Estimated by a model fitted to DFT

Calculations on Ge(i), q = +2 in GaP (F-43m) (zinc-blende) with ML-HSE06 yield an energy barrier for diffusion (excluding formation) of 1.43 eV.
With ML-r2SCAN, we obtain for Ga migration by the interstitial mechanism in GeO2 (P42/mnm) (rutile, charge +3) a migration enthalpy of 0.32 eV.
With estimated r2SCAN, we obtain for Be interstitial with charge +2 in WSe2 (bulk 2H) a migration enthalpy of 0.92 eV.
Calculations on Re replacing a Hf atom beside La substituting for Hf in m-HfO2 with ML-estimated HSE06 (remark: shallow levels aren't counted) yield a +1/0 charge-state transition energy above the VBM of 2.8 eV.
Calculations on the nearest-neighbour configuration of a vacancy left by a missing N atom and the Li interstitial in wurtzite AlN with ML-estimated HSE06 yield a binding energy (positive if they attract) (Fermi level at the conduction band's bottom) of 2.75 eV.
Calculations on a nearest-neighbor pair of a Si_O substitution and substitutional Cu on the Ga sublattice in monoclinic Ga2O3 with ML-estimated HSE06 yield a fixed-charge binding energy for Cu_Ga(-2) + Si_O(0) → Cu_Ga–Si_O(-2) of 0.74 eV.
Calculations on a complex of B substituting for Si and a single Zn atom replacing C at nearest-neighbour separation in 4H-SiC with ML-predicted HSE06 (remark: shallow levels aren't counted) yield a transition level above valence band (-2/-3) of 2.85 eV.
Calculations on the 1NN complex of substitutional Ag on the C site with substitutional Si on the C site in C (Fd-3m) with ML-HSE06 yield a pair binding energy (Ag_C(-1) + Si_C(0) → Ag_C–Si_C(-1)) of 1.65 eV.
Calculations on Cl at an interstitial site adjacent to substitutional Cd on the Ga site in wurtzite GaN with ML-estimated HSE06 (remark: shallow levels aren't counted) yield a -1/-2 ionization level above the VBM of 3.01 eV.
Calculations on substitutional Be on the Al sublattice next to interstitial H in alpha-Al2O3 (R-3c) with surrogate HSE06 yield a binding energy for all-neutral constituents of 6.12 eV.
With ML-estimated HSE06, we obtain for Ga on Ti's site next to interstitial N in rutile TiO2 (P42/mnm) a binding energy of the pair in charge state +3 of 0.65 eV.
With surrogate HSE06, we obtain for Zn substituting for In adjacent to Te on the O sublattice in bixbyite In2O3 (Ia-3) (remark: shallow levels aren't counted) a ε(+3/+1) − E_V of 1.31 eV.